Q: What does ML-r2SCAN with HSE06's shift give for hafnium gallium oxide glass (Ga/(Hf+Ga) = 0.09) (remark: a learned potential made the glass; this method failed a lab check)?
A: The predicted E<sub>Tauc</sub> is 5.40 eV.

Q: What does ML-r2SCAN with HSE06's shift give for amorphous Hf55Si32Al13 oxide (remark: a learned potential made the glass; this method failed a lab check)?
A: The predicted E<sub>Tauc</sub> is 5.84 eV.

Q: What does ML-r2SCAN with HSE06's shift give for amorphous Hf62Cr18Si12Ca8 oxide (remark: a learned potential made the glass; this method failed a lab check)?
A: The predicted E<sub>Tauc</sub> is 4.08 eV.

Task: estimate the ML-r2SCAN with HSE06's shift result for amorphous Hf<sub>0.18</sub>La<sub>0.08</sub>Sb<sub>0.6</sub>S<sub>0.14</sub> (remark: a learned potential made the glass; this method failed a lab check).
Answer: predicted E<sub>Tauc</sub> 1.00 eV

Task: estimate the ML-r2SCAN with HSE06's shift result for amorphous Ti<sub>0.54</sub>Nb<sub>0.46</sub>O<sub>2.23</sub> (remark: a learned potential made the glass; this method failed a lab check).
Answer: predicted E<sub>Tauc</sub> 4.06 eV

Q: What does ML-r2SCAN with HSE06's shift give for amorphous Ge<sub>0.11</sub>Sb<sub>0.18</sub>Te<sub>0.08</sub>Se<sub>0.63</sub> (remark: a learned potential made the glass; this method failed a lab check)?
A: The predicted E<sub>Tauc</sub> is 1.36 eV.

Q: What does ML-r2SCAN with HSE06's shift give for amorphous Bi50Al41Hf9 oxide (remark: a learned potential made the glass; this method failed a lab check)?
A: The predicted E<sub>Tauc</sub> is 3.57 eV.

Task: estimate the ML-r2SCAN with HSE06's shift result for amorphous Si97Ni3 oxynitride with 6% N (remark: a learned potential made the glass; this method failed a lab check).
Answer: predicted E<sub>Tauc</sub> 6.06 eV

Task: estimate the ML-r2SCAN with HSE06's shift result for amorphous Ga11Zr8Se81 (remark: a learned potential made the glass; this method failed a lab check).
Answer: predicted E<sub>Tauc</sub> 1.38 eV

Q: What does ML-r2SCAN with HSE06's shift give for amorphous scandium tungsten oxynitride (W/(Sc+W) = 0.1, N/(N+O) = 0.16) (remark: a learned potential made the glass; this method failed a lab check)?
A: The predicted E<sub>Tauc</sub> is 3.75 eV.

Task: estimate the ML-r2SCAN with HSE06's shift result for amorphous zirconium boron oxynitride (B/(Zr+B) = 0.42, N/(N+O) = 0.46) (remark: a learned potential made the glass; this method failed a lab check).
Answer: predicted E<sub>Tauc</sub> 3.42 eV

Q: What does ML-r2SCAN with HSE06's shift give for amorphous hafnium germanium oxynitride (Ge/(Hf+Ge) = 0.49, N/(N+O) = 0.73) (remark: a learned potential made the glass; this method failed a lab check)?
A: The predicted E<sub>Tauc</sub> is 3.09 eV.

Q: What does ML-r2SCAN with HSE06's shift give for amorphous P<sub>0.47</sub>Ta<sub>0.36</sub>B<sub>0.11</sub>Al<sub>0.06</sub>O<sub>2.33</sub> (remark: a learned potential made the glass; this method failed a lab check)?
A: The predicted E<sub>Tauc</sub> is 4.93 eV.

Q: What does ML-r2SCAN with HSE06's shift give for amorphous aluminum hafnium oxynitride (Hf/(Al+Hf) = 0.24, N/(N+O) = 0.65) (remark: a learned potential made the glass; this method failed a lab check)?
A: The predicted E<sub>Tauc</sub> is 3.81 eV.

Q: What does ML-r2SCAN with HSE06's shift give for amorphous aluminum silicon oxynitride (Si/(Al+Si) = 0.43, N/(N+O) = 0.52) (remark: a learned potential made the glass; this method failed a lab check)?
A: The predicted E<sub>Tauc</sub> is 4.85 eV.

Task: estimate the ML-r2SCAN with HSE06's shift result for amorphous Al<sub>0.23</sub>Se<sub>0.71</sub>S<sub>0.06</sub> (remark: a learned potential made the glass; this method failed a lab check).
Answer: predicted E<sub>Tauc</sub> 1.57 eV

Task: estimate the ML-r2SCAN with HSE06's shift result for amorphous Si<sub>0.32</sub>Ca<sub>0.27</sub>B<sub>0.22</sub>Al<sub>0.19</sub>O<sub>1.525</sub> (remark: a learned potential made the glass; this method failed a lab check).
Answer: predicted E<sub>Tauc</sub> 6.64 eV

Task: estimate the ML-r2SCAN with HSE06's shift result for amorphous Si<sub>0.5</sub>Na<sub>0.33</sub>Li<sub>0.17</sub>O<sub>1.25</sub> (remark: a learned potential made the glass; this method failed a lab check).
Answer: predicted E<sub>Tauc</sub> 5.65 eV

Task: estimate the ML-r2SCAN with HSE06's shift result for amorphous Hf<sub>0.6</sub>Al<sub>0.28</sub>La<sub>0.12</sub>O<sub>1.8</sub> (remark: a learned potential made the glass; this method failed a lab check).
Answer: predicted E<sub>Tauc</sub> 5.67 eV

Q: What does ML-r2SCAN with HSE06's shift give for amorphous Hf48Sc40Ir12 oxynitride with 50% N (remark: a learned potential made the glass; this method failed a lab check)?
A: The predicted E<sub>Tauc</sub> is 3.10 eV.

Task: estimate the ML-r2SCAN with HSE06's shift result for amorphous Zr<sub>0.42</sub>La<sub>0.31</sub>Si<sub>0.16</sub>Ti<sub>0.11</sub>O<sub>1.845</sub> (remark: a learned potential made the glass; this method failed a lab check).
Answer: predicted E<sub>Tauc</sub> 4.72 eV

Q: What does ML-r2SCAN with HSE06's shift give for amorphous Ga<sub>0.31</sub>Ti<sub>0.25</sub>Ba<sub>0.23</sub>Te<sub>0.21</sub>O<sub>1.615</sub> (remark: a learned potential made the glass; this method failed a lab check)?
A: The predicted E<sub>Tauc</sub> is 4.07 eV.

Task: estimate the ML-r2SCAN with HSE06's shift result for amorphous Si69N24Al4Y3 oxide (remark: a learned potential made the glass; this method failed a lab check).
Answer: predicted E<sub>Tauc</sub> 5.51 eV

Task: estimate the ML-r2SCAN with HSE06's shift result for amorphous Ge<sub>0.4</sub>As<sub>0.22</sub>Se<sub>0.18</sub>S<sub>0.2</sub> (remark: a learned potential made the glass; this method failed a lab check).
Answer: predicted E<sub>Tauc</sub> 0.89 eV

Task: estimate the ML-r2SCAN with HSE06's shift result for amorphous Ge<sub>0.24</sub>Sb<sub>0.13</sub>Te<sub>0.31</sub>Se<sub>0.32</sub> (remark: a learned potential made the glass; this method failed a lab check).
Answer: predicted E<sub>Tauc</sub> 0.91 eV

Task: estimate the ML-r2SCAN with HSE06's shift result for amorphous hafnium bismuth oxynitride (Bi/(Hf+Bi) = 0.08, N/(N+O) = 0.16) (remark: a learned potential made the glass; this method failed a lab check).
Answer: predicted E<sub>Tauc</sub> 3.78 eV

Task: estimate the ML-r2SCAN with HSE06's shift result for amorphous Si<sub>0.57</sub>W<sub>0.21</sub>B<sub>0.15</sub>Y<sub>0.07</sub>O<sub>2.1</sub> (remark: a learned potential made the glass; this method failed a lab check).
Answer: predicted E<sub>Tauc</sub> 4.64 eV

Task: estimate the ML-r2SCAN with HSE06's shift result for amorphous In39Sn37Ga24 oxide (remark: a learned potential made the glass; this method failed a lab check).
Answer: predicted E<sub>Tauc</sub> 2.28 eV

Task: estimate the ML-r2SCAN with HSE06's shift result for amorphous Zn58Sb20As13Ni9 oxide (remark: a learned potential made the glass; this method failed a lab check).
Answer: predicted E<sub>Tauc</sub> 2.78 eV

Q: What does ML-r2SCAN with HSE06's shift give for amorphous silicon boron yttrium oxynitride (B/(Si+B+Y) = 0.32, Y/(Si+B+Y) = 0.27, N/(N+O) = 0.23) (remark: a learned potential made the glass; this method failed a lab check)?
A: The predicted E<sub>Tauc</sub> is 5.15 eV.

Task: estimate the ML-r2SCAN with HSE06's shift result for amorphous Ag72W18Zn10 oxide (remark: a learned potential made the glass; this method failed a lab check).
Answer: predicted E<sub>Tauc</sub> 2.51 eV

Task: estimate the ML-r2SCAN with HSE06's shift result for amorphous sodium yttrium oxynitride (Y/(Na+Y) = 0.12, N/(N+O) = 0.26) (remark: a learned potential made the glass; this method failed a lab check).
Answer: predicted E<sub>Tauc</sub> 2.30 eV